Estimated by a model fitted to DFT

According to ML-estimated HSE06, C replacing an O atom paired with Ca at a Hf site in HfO2 in Pca21 has a binding energy with pair and constituents neutral of 5.06 eV.
At the ML-HSE06 level, substitutional silicon on the tin sublattice beside substitutional germanium on the tin sublattice in rutile SnO2 in P42/mnm shows a binding energy (positive if they attract) (Ge_Sn(0) + Si_Sn(+1) → Ge_Sn–Si_Sn(+1)) of 0.3 eV.
At the ML-HSE06 level, the F-on-N substitution in the first coordination shell of interstitial Cr in wurtzite GaN shows a binding energy with pair and constituents neutral of 1.14 eV.
At the ML-estimated HSE06 level, the C_Si substitutional defect with one Na atom in place of a host Ge atom as its nearest neighbour in SiGe, ordered as zinc blende (the real alloy is random) shows a neutral complex dissociation energy of 1.04 eV.
At the surrogate HSE06 level, substitutional Pt on the Si site as a nearest neighbour of substitutional Au on the Si site in diamond cubic Si in Fd-3m shows a binding energy of the 0 complex of 1.48 eV.
At the surrogate HSE06 level, the B_Si-V_Si pair in β-Si3N4 shows an association energy for B_Si(-1) + v_Si(-2) → B_Si–v_Si(-3) of -0.53 eV.
At the ML-estimated HSE06 level, one Se atom in place of a host O atom as a nearest neighbour of Mg occupying one Si site in quartz (SiO2) in P3221 shows a fixed-charge binding energy (q = +2) of 5.86 eV.
According to surrogate HSE06, a vacancy of O next to interstitial Mn in anatase TiO2 in I41/amd has a binding energy for all-neutral constituents of 0.36 eV.